Rb<sub>6</sub>Zn<sub>17</sub>Cd<sub>10</sub>C<sub>3</sub>Se<sub>16</sub>S<sub>20</sub> [Pc]
functional: ML-DFT-r2SCAN
CBM effective mass: 0.28 m0

Ti<sub>3</sub>V<sub>3</sub>Ag<sub>3</sub>As<sub>2</sub>O<sub>19</sub> [P-1]
functional: ML-r²SCAN+rVV10
CBM effective mass: 7.8 m0

K<sub>3</sub>Mn<sub>2</sub>Cl<sub>7</sub> [I4/mmm]
functional: ML-r²SCAN+U+rVV10
CBM effective mass: 1.64 m0

MgGa2O4 [I-42d]
functional: ML-DFT-r2SCAN
CBM effective mass: 0.33 m0